## Cs2ZnTiO4 (P21), (010) surface
ML-DFT-r2SCAN results
valence band maximum below the vacuum level: 3.91 eV

## Ge2O6Sn(110) surface (P42/mnm, #136)
ML-DFT-r2SCAN results
valence band maximum below the vacuum level: 7.88 eV

## Zr2TiO6 (Fddd), (131) surface
ML-DFT-r2SCAN results
valence band maximum below the vacuum level: 7.17 eV

## Cs3KLi2(PO4)2 (P1), (231) surface
ML-DFT-r2SCAN results
valence band maximum below the vacuum level: 4.10 eV

## BaCdSe4Si(111) surface (Fdd2, #43)
ML-DFT-r2SCAN results
valence band maximum below the vacuum level: 5.23 eV

## Hf7SiO16 (Pc), (101) surface
ML-DFT-r2SCAN results
valence band maximum below the vacuum level: 7.02 eV

## Ca2Cl7Cs3(116) surface (I4/mmm, #139)
ML-DFT-r2SCAN results
valence band maximum below the vacuum level: 6.47 eV

## As2BaSrZn(130) surface (Cmc21, #36)
ML-r2SCAN+rVV10 results
valence band maximum below the vacuum level: 3.14 eV

## CuKSe3Si(10-1) surface (P21/m, #11)
ML-DFT-r2SCAN results
valence band maximum below the vacuum level: 3.50 eV

## strontium tellurite(001) surface (P21/m, #11)
ML-DFT-r2SCAN results
valence band maximum below the vacuum level: 5.47 eV

## Ra3SiO5 (I4/mcm), (213) surface
ML-DFT-r2SCAN results
valence band maximum below the vacuum level: 2.95 eV

## Ga2Se5(111) surface (P21212, #18)
ML-DFT-r2SCAN results
valence band maximum below the vacuum level: 5.60 eV

## C5Lu2N10Th(100) surface (Pmmm, #47)
ML-DFT-r2SCAN results
valence band maximum below the vacuum level: 6.15 eV

## C26H10F8 (P-1), (100) surface
ML-r2SCAN+rVV10 results
valence band maximum below the vacuum level: 5.85 eV

## Cd3(LaO3)2 (R-3c), (01-12) surface
ML-DFT-r2SCAN results
valence band maximum below the vacuum level: 4.83 eV

## BaNbO6V(010) surface (Pmc21, #26)
ML-r2SCAN+rVV10 results
valence band maximum below the vacuum level: 6.74 eV